{"formula": "trigonal cesium hexafluorostannate", "sg": "P-3m1, no. 164", "xc": "ML-DFT-r2SCAN", "predicted dE_g^dir/d ln V [eV]": -1.58}
{"formula": "tetragonal Al3AgAs2Se2", "sg": "P-4m2, no. 115", "xc": "ML-DFT-r2SCAN", "predicted dE_g^dir/d ln V [eV]": -3.06}
{"formula": "monoclinic Cu2Zr2Te2Se5", "sg": "C2, no. 5", "xc": "ML-DFT-r2SCAN", "predicted dE_g^dir/d ln V [eV]": 1.49}
{"formula": "Ag7Hf6At31", "sg": "R-3", "xc": "ML-DFT-r2SCAN", "predicted dE_g^dir/d ln V [eV]": 1.22}
{"formula": "orthorhombic Ru2Ga2MgO8", "sg": "Amm2, no. 38", "xc": "ML-r²SCAN+U", "predicted dE_g^dir/d ln V [eV]": 0.50}
{"formula": "tetragonal La2Li2O2TeSe", "sg": "P4mm, no. 99", "xc": "ML-DFT-r2SCAN", "predicted dE_g^dir/d ln V [eV]": 0.69}
{"formula": "rhombohedral Fe2CaAs2O7", "sg": "R32, no. 155", "xc": "ML-DFT-r2SCAN", "predicted dE_g^dir/d ln V [eV]": 1.35}
{"formula": "monoclinic Ca2Ag2SeO6", "sg": "C2/m, no. 12", "xc": "ML-DFT-r2SCAN", "predicted dE_g^dir/d ln V [eV]": -2.43}
{"formula": "orthorhombic SnFeNiAgO5", "sg": "Pmn21, no. 31", "xc": "ML-r²SCAN+U", "predicted dE_g^dir/d ln V [eV]": -0.99}
{"formula": "Th3Au4Sn4", "sg": "I-42m", "xc": "ML-DFT-r2SCAN", "predicted dE_g^dir/d ln V [eV]": -0.80}
{"formula": "triclinic Cr7MnNa14O7F37", "sg": "P-1, no. 2", "xc": "ML-r²SCAN+U", "predicted dE_g^dir/d ln V [eV]": 0.15}
{"formula": "tetragonal Mn2Y4Dy2S11", "sg": "P-42m, no. 111", "xc": "ML-r²SCAN+rVV10", "remark": "4f levels left out", "predicted dE_g^dir/d ln V [eV]": 3.64}
{"formula": "RbAg2PSe4", "sg": "I-42m", "xc": "ML-r²SCAN+rVV10", "predicted dE_g^dir/d ln V [eV]": 1.21}
{"formula": "monoclinic CsLaBaTeSe2", "sg": "P21, no. 4", "xc": "ML-r²SCAN+rVV10", "predicted dE_g^dir/d ln V [eV]": 1.39}
{"formula": "monoclinic KB21H18", "sg": "C2, no. 5", "xc": "ML-DFT-r2SCAN", "predicted dE_g^dir/d ln V [eV]": 0.75}
{"formula": "MnGeO4", "sg": "Pmn21", "xc": "ML-r²SCAN+U", "predicted dE_g^dir/d ln V [eV]": -7.63}
{"formula": "monoclinic RhCoSr3O6", "sg": "C2/c, no. 15", "xc": "ML-r²SCAN+U", "predicted dE_g^dir/d ln V [eV]": -0.03}
{"formula": "Ga2Zr2O7", "sg": "P21/c", "xc": "ML-DFT-r2SCAN", "predicted dE_g^dir/d ln V [eV]": -3.87}
{"formula": "FeSbS3", "sg": "Pnma", "xc": "ML-DFT-r2SCAN", "predicted dE_g^dir/d ln V [eV]": 1.72}
{"formula": "B2O2S", "sg": "P63/mcm", "xc": "ML-DFT-r2SCAN", "predicted dE_g^dir/d ln V [eV]": 1.15}
{"formula": "orthorhombic Ca2OSe", "sg": "Cmcm, no. 63", "xc": "ML-r²SCAN+rVV10", "predicted dE_g^dir/d ln V [eV]": 0.85}
{"formula": "S12H10O2", "sg": "P-1", "xc": "ML-r²SCAN+rVV10", "predicted dE_g^dir/d ln V [eV]": 0.95}
{"formula": "monoclinic Ti3Al8N12", "sg": "Cm, no. 8", "xc": "ML-DFT-r2SCAN", "predicted dE_g^dir/d ln V [eV]": -0.15}
{"formula": "rhombohedral Sn3Li4Se7S", "sg": "R-3m, no. 166", "xc": "ML-DFT-r2SCAN", "predicted dE_g^dir/d ln V [eV]": 0.85}
{"formula": "monoclinic Cu3S2O6Cl2", "sg": "C2/m, no. 12", "xc": "ML-r²SCAN+rVV10", "predicted dE_g^dir/d ln V [eV]": 0.20}
{"formula": "triclinic ZnBa2As2Si4O14", "sg": "P1, no. 1", "xc": "ML-r²SCAN+U", "predicted dE_g^dir/d ln V [eV]": -0.79}
{"formula": "BaAg2F4", "sg": "C2/m", "xc": "ML-DFT-r2SCAN", "predicted dE_g^dir/d ln V [eV]": 0.89}
{"formula": "orthorhombic PtSrAs2O5", "sg": "Pnma, no. 62", "xc": "ML-r²SCAN+rVV10", "predicted dE_g^dir/d ln V [eV]": 2.02}
{"formula": "orthorhombic Mg4Se3O", "sg": "Pmm2, no. 25", "xc": "ML-r²SCAN+rVV10", "predicted dE_g^dir/d ln V [eV]": -3.41}
{"formula": "monoclinic HgGa4Ba7O12F4", "sg": "P21, no. 4", "xc": "ML-DFT-r2SCAN", "predicted dE_g^dir/d ln V [eV]": -2.81}
{"formula": "monoclinic Nd2LiKS4O16", "sg": "C2/c, no. 15", "xc": "ML-DFT-r2SCAN", "remark": "4f levels left out", "predicted dE_g^dir/d ln V [eV]": -2.62}